Surrogate-model predictions

cubic Sc2O3 (Ia-3), Si on Sc's site next to Sn on Sc's site
functional: surrogate hybrid DFT (HSE06)
remark: shallow levels aren't counted
(2+/0) charge transition level above the VBM: 4.02 eV

alpha-Al₂O₃, pair made of a Re atom occupying an Al lattice site and a Fe interstitial defect (Re_Al–Feᵢ)
functional: ML-predicted hybrid DFT (HSE06)
remark: shallow levels aren't counted
(+/0) charge transition level above the VBM: 4.85 eV

Si-I, pair made of a substitutional Ge atom and a substitutional Mg atom (GeSi–MgSi)
functional: ML-predicted hybrid DFT (HSE06)
remark: shallow levels aren't counted
(+/0) charge transition level above the VBM: 0.08 eV

wurtzite AlN, pair made of a B atom occupying an Al lattice site and a Fe atom occupying an Al lattice site (BAl–FeAl)
functional: estimated hybrid DFT (HSE06)
remark: shallow levels aren't counted
(+/0) charge transition level above the VBM: 0.71 eV